Provenance: each value below was estimated by a machine-learned model emulating the named method, and none was calculated or measured. Some random noise has been added.

Q: What is the surrogate r2SCAN energy of segregation (dopant at the optimal interface site minus dopant in the semiconductor) for Ga on a host lattice site at the buried interface of Ag3Sb (relaxed from COD 1510041)-covered Si(111) (remark: an idealized interface)? A: -0.8 eV.
Evaluating the interface segregation energy for the Mo_i defect sitting between the Yb film and the Si(001) surface (remark: an idealized interface) with surrogate r2SCAN gives -1.5 eV.
For Ga occupying one Ge site immediately neighbouring the Zn-on-Ge substitution in germanium, surrogate HSE06 gives the defect-pair binding energy (all species neutral, positive for attraction) as about -0.16 eV.
The entry for the nearest-neighbour configuration of the P_Si substitutional defect and an extra S atom between lattice sites in Si3N4 (P63/m) records the surrogate HSE06 neutral-state binding energy as 3.3 eV.
We report the surrogate r2SCAN+rVV10 work of separation (relaxed, with the impurity staying on whichever surface gives the lower energy) for the Pd(001)/delafossite-type PtCoO2(01-12) boundary decorated with C impurities at 5.8e14 cm⁻² (remark: this method has passed no lab check, and failed one on pairs that react) as 1.6 J/m².
The surrogate HSE06 data give the cumulative binding energy for a complex of one vacancy and three Ga on adjoining lattice sites in silicon (remark: all defects neutral) as 3.95 eV.
For the Ta_i defect directly beside Li substituting for Zn in ZnS, we find the surrogate HSE06 association energy (energy released on pairing, with all species neutral) to be 4.0 eV.
